Estimates, from a fitted model

Columns: ML-estimated lattice constant c [ångströms]; ML-estimated thermal conductivity κ [W/(m K)]; ML-estimated formation enthalpy [eV/atom]
AuCo₂Ge [P6₃/mmc]: 5.8, 17.4, -0.02
CdHF [P4/nmm]: 5.2, 8.8, -1.15
Li₀.₉₈Y₀.₀₂ [P3₁21]: 8.0, 60, 0.00
Cs2GeH6O12 [P-3]: 8.5, 0.83, -0.91
CdGe0.6C0.4O3 [R-3c]: 14.9, 2.96, -1.68